Estimates for ideal, clean interfaces

| formula | functional | remark | result |
|---|---|---|---|
| Fd-3m ZrW2(100) on Fm-3m HoAs(100) | ML-r²SCAN+rVV10 | - | work of interfacial separation 2.46 J/m2 |
| interface between Y (0001) and MoN-terminated MoN (11−20) (δ-MoN structure) | ML-r²SCAN+rVV10 | this method has passed no lab check, and failed one on pairs that react | work of separation (WoS) 3.5 J/m2 |
| YB6 (111) on a Sn (110) substrate | ML-r²SCAN+rVV10 | - | work of interfacial separation 1 J/m2 |
| Pm-3m SrHg(111) on F-43m BP(111)B | ML-r²SCAN+rVV10 | this method failed a lab check: work of separation | work of interfacial separation 2.29 J/m2 |
| MoC (10-10) on an YB6 (110) substrate | ML-r²SCAN+rVV10 | - | work of interfacial separation 4.45 J/m2 |
| interface between Ni (111) and TiSi (110) (FeB structure) | ML-r²SCAN+rVV10 | this method has passed no lab check, and failed one on pairs that react | work of separation (WoS) 3.87 J/m2 |
| Hf2Ge (112) on an YbHg (111) substrate | ML-r²SCAN+rVV10 | - | work of interfacial separation 2.63 J/m2 |
| NdTe (100) on a Cu3Sn (021) substrate | ML-r²SCAN+rVV10 | - | work of interfacial separation 1.35 J/m2 |
| P63/mmc Sr(10-10) on I41/amd Sn(100) | ML-r²SCAN+rVV10 | - | work of interfacial separation 1.59 J/m2 |
| LiF (100) on a MnF2 (100) substrate | ML-r²SCAN+rVV10 | - | work of interfacial separation 0.45 J/m2 |
| Ni2Ge (101) on a Tl (10-10) substrate | ML-r²SCAN+rVV10 | - | work of interfacial separation 1.52 J/m2 |
| TiSi (210) on a LiOH (001) substrate | ML-r²SCAN+rVV10 | this method failed a lab check: work of separation | work of interfacial separation 0.48 J/m2 |